Estimates, from a fitted model

Columns: ML-estimated room-temperature thermal conductivity [W/(cm K)]; ML-estimated atomic volume [Å³]; ML-estimated formation enthalpy [eV per atom]; ML-estimated Debye temperature θ_D [K]
Nb9Se22V4Y2, 0.0159, 20.4, -1.13, 289
Y0.09Ga0.91N, 0.148, 12.05, -0.78, 568
Cl3I6Rb3Sb2, 0.00302, 40.5, -1.11, 127
Cu3NbS3.14Se0.86, 0.0298, 20.7, -0.69, 284
BeIn2Se4, 0.0261, 25.2, -0.72, 224
potassium thiogallate (KGaS2), 0.0277, 24.9, -1.26, 249
O3PtTl2, 0.0272, 16.95, -0.70, 171
BaEr2Se10Si3, 0.0071, 26.0, -1.28, 208
Cl6Cs4Sn, 0.00333, 37.5, -1.95, 126
Cd0.89Mn0.11Te, 0.0179, 32.9, -0.50, 153
AlGa2La3O9, 0.0417, 11.69, -3.29, 493
Cl2CuSSb, 0.0095, 22.1, -0.65, 228
Li2TiNi3TeO9, 0.0285, 10.00, -1.89, 557
Ca0.99Pd0.01F2, 0.088, 13.64, -4.19, 517
CuCo0.56Sn1.44S4, 0.0100, 19.69, -0.54, 286
CuCo0.6Sn1.4S4, 0.0104, 19.56, -0.54, 286